Q: What does ML-r²SCAN give for PtCoO2 on AlAs(110)?
A: The interfacial energy is -3.4 J m⁻².

Q: What does ML-r²SCAN give for AuIn2 on top of InAs(001)?
A: The interfacial energy is 0.7 J m⁻².

Task: estimate the ML-r²SCAN result for PdGa5 on 3C-SiC(001).
Answer: interfacial energy 1.3 J m⁻²

Q: What does ML-r²SCAN give for Nb3Ir on Si(111)?
A: The interfacial energy is 0.2 J m⁻².

Task: estimate the ML-r²SCAN result for ZrGe on top of SiGe(110).
Answer: interfacial energy 1.1 J m⁻²

Task: estimate the ML-r²SCAN result for ScSn2 on top of Ge(001).
Answer: interfacial energy 0.3 J m⁻²

Q: What does ML-r²SCAN give for TiRu on top of CdTe(001)?
A: The interfacial energy is 1.1 J m⁻².

Q: What does ML-r²SCAN give for ScSn2 on top of BAs(001)?
A: The interfacial energy is 0.2 J m⁻².

Q: What does ML-r²SCAN give for NbCrN on top of CdSe(10-10)?
A: The interfacial energy is 0.1 J m⁻².

Task: estimate the ML-r²SCAN result for Hf5Ga3 on top of c-BN(001).
Answer: interfacial energy 3.0 J m⁻²

Task: estimate the ML-r²SCAN result for La2Ni3 on top of AlGaN2(10-10).
Answer: interfacial energy 0.1 J m⁻²

Q: What does ML-r²SCAN give for Y5Sn3 on top of InAlP2(001)?
A: The interfacial energy is -1.0 J m⁻².

Q: What does ML-r²SCAN give for Ag3Sb on top of Ge(001)?
A: The interfacial energy is 0.6 J m⁻².

Q: What does ML-r²SCAN give for Ta5B6 on top of GaSb(001)?
A: The interfacial energy is 1.7 J m⁻².

Task: estimate the ML-r²SCAN result for ScAs on top of SiGe(110).
Answer: interfacial energy 1.0 J m⁻²

Q: What does ML-r²SCAN give for NbB2 on top of Si(111), with segregated Sn?
A: The interfacial energy is 1.3 J m⁻².

Q: What does ML-r²SCAN give for V2C on top of ZnO(0001)?
A: The interfacial energy is -1.4 J m⁻².

Q: What does ML-r²SCAN give for Ni3Sb on CdSe(000-1)?
A: The interfacial energy is 0.6 J m⁻².

Q: What does ML-r²SCAN give for PtSn2 on CdS(000-1)?
A: The interfacial energy is 0.7 J m⁻².

Task: estimate the ML-r²SCAN result for W2B on InAlP2(001).
Answer: interfacial energy 1.6 J m⁻²

Task: estimate the ML-r²SCAN result for TaC on top of ZnO(0001).
Answer: interfacial energy -1.8 J m⁻²

Task: estimate the ML-r²SCAN result for V3Ge on top of AlN(10-10).
Answer: interfacial energy 2.4 J m⁻²

Task: estimate the ML-r²SCAN result for Pt on AlSb(001).
Answer: interfacial energy -3.0 J m⁻²

Q: What does ML-r²SCAN give for MoN on SiGe(001)?
A: The interfacial energy is -2.6 J m⁻².